Estimates, from a fitted model

For each compound: ML-estimated elastic constant C12 [gigapascals]; ML-estimated elastic modulus [GPa]; ML-estimated bulk modulus [GPa]
Fe-Ni compound Fe5.3Ni1.7 | 122 156 130
Ge2Sb1.94Fe0.06Te5 | 19.2 49.6 39
neodymium silver fluoride NdAgF4 | 65 71 80
Mo-Pt compound Mo2.72Pt1.28 | 214 299 290
copper scandium oxide CuSc2O4 | 169 181 160
Cr-Fe-Cu compound CrFeCu | 115 181 140
Cu-Au compound Cu0.8Au0.2 | 127 132 150
Ba0.01Mg0.99H2O2 | 42.0 89 41
AlBAu2 | 122 122 150